Formula & Space group & Case & Functional & Result \\
\hline
(110)-oriented CoAg surface & Pm$\bar{3}$m & - & ML-r²SCAN & DFT-r2SCAN adsorption energy of atomic nitrogen -0.01 eV \\
(112)-oriented CaZn$_2$Fe$_6$Co$_3$Cu$_9$ surface & Cmmm & - & an ML model of the study of adsorption in HSE06 (starting from r2SCAN's structures) & HSE06 ΔE$_{ads}$(N) -0.42 eV \\
(0001)-oriented LaMgZn$_2$ surface & P6$_3$/mmc & - & ML-RPBE & RPBE adsorption energy of C 2.07 eV \\
(112)-oriented Ni$_6$GaGe surface & P4/mmm & - & ML-r²SCAN & r2SCAN E$_{ad}$(NH$_2$) -0.45 eV \\
(111)-oriented HfSn$_3$O$_8$ surface & Pmn2$_1$ & - & ML-RPBE & RPBE adsorption energy of H -0.77 eV \\
TiCoNi & P-62m & (11-21) surface & ML-r²SCAN & DFT-r2SCAN adsorption energy of atomic hydrogen -1.00 eV \\
(0001)-oriented MnV$_5$ surface & P$\bar{6}$2m & - & ML-RPBE & RPBE adsorption energy of H -0.84 eV \\
(001)-oriented Ba$_4$Pd$_2$O surface & I4/mmm & - & an ML model of the study of adsorption in HSE06+D4 (starting from r2SCAN's structures) & CO adsorption energy (HSE06+D4) -1.14 eV \\
(110)-oriented La$_2$MnIrN$_4$ surface & I4$_1$/acd & - & ML-r²SCAN & DFT-r2SCAN adsorption energy of atomic hydrogen -1.01 eV \\
Sb3Ag & Pmmn & (001) surface & ML-r²SCAN & DFT-r2SCAN adsorption energy of atomic oxygen 1.02 eV \\
Co2SiP & Pbca & (001) surface & an ML model of the study of adsorption in HSE06+D4 (starting from r2SCAN's structures) & OH adsorption energy (HSE06+D4) -0.76 eV \\
(110)-oriented Ti$_3$Re$_2$Zn surface & P4/mmm & - & ML-RPBE & RPBE adsorption energy of H -0.99 eV \\